Estimates, from a fitted model

# ML-estimated elastic constant C44 [gigapascals]; ML-estimated atomic volume [Å³ per atom]; ML-estimated polycrystalline shear modulus [GPa]
YGe2 (space group P6422): 31.9, 20.6, 37.4
Br6 Na2 Pt1 (space group #225): 7.7, 28.6, 6.6
KBr₀.₇₄Cl₀.₂₆: 5.5, 34.7, 8.1
In₀.₃Lu₁.₇O₃: 74, 13.79, 71
Ag1 Bi1 Br6 Rb2: 7.7, 35.2, 8.2
Li3Ag2F5: 19.8, 11.17, 23.4
Al0.17Co3.83 (space group Fm-3m): 119, 11.28, 79
Cl6 Li1 Rb2 Y1: 10.3, 27.6, 11.5
Ba₀.₇Eu₀.₃AgBi: 22.4, 30.5, 22.4
Cd0.94Zn0.06O: 49.2, 12.95, 47.0
Pt20 Ru11 (space group #148): 142, 14.54, 132
Ba2Zn2MnP2O2: 46.7, 18.67, 43.1
As3 Pt1: 69, 19.39, 70
B2PPd5 (space group I4/mcm): 57, 12.46, 44.3
Re₀.₃₅Fe₀.₆₅: 150, 12.35, 133
Co1 Ni1 Pt1: 104, 12.50, 81